| Formula | Space group | Case | Theory | Remark | Result |
|---|---|---|---|---|---|
| trigonal Ge2As2Se5 | P-3m1 | Au(i) center | an ML model of the study of a defect (r2SCAN+rVV10, against HSE06's band edges) | further charges may be stable | defect formation energy E_f (EF at midgap, most favorable chemical potentials) 1.00 eV |
| monoclinic HfS3 | P2_1/m | V(Hf) center, at the chemical potential limit most favorable to the defect | ML-r2SCAN+rVV10 with HSE06 band edges | further charges may be stable | midgap formation energy 2.69 eV |
| orthorhombic BeAl2Te4 | Amm2 | Be(Al) center, at the chemical potential limit most favorable to the defect | ML-r2SCAN+rVV10 with HSE06 band edges | further charges may be stable | midgap formation energy -0.05 eV |
| monoclinic Mn6Zn3Sn3Se4S8 | Cm | Hf(Mn) center | an ML model of the study of a defect (r2SCAN, against HSE06's band edges) | further charges may be stable | defect formation energy E_f (EF at midgap, most favorable chemical potentials) 2.00 eV |